Output of a DFT surrogate for materials that may not exist

formula; symmetry; system; theory; remark; result
AgAlTe2; I-42d; neutral Ag vacancy, Ag-rich; ML-r²SCAN; -; E_f 0.57 eV
stack with a mixed oxide of tantalum (75%) and samarium (25%) between amorphous SiO₂ and amorphous HfO₂; -; -; ML-r²SCAN; "a learned potential made the glass; this method failed a lab check; the HfO2 is largely crystalline"; threshold voltage shift -0.194 V
Lu₂Si₂O₇; Fd3̄m, cubic; -; ML-r²SCAN; -; elastic shear modulus 155 GPa
melt-quenched amorphous Hf-Y-Al-O (cation ratio Hf:Y:Al = 50:40:10); -; -; ML-r²SCAN+rVV10; a learned potential made the glass; formation energy per atom -3.75 eV atom⁻¹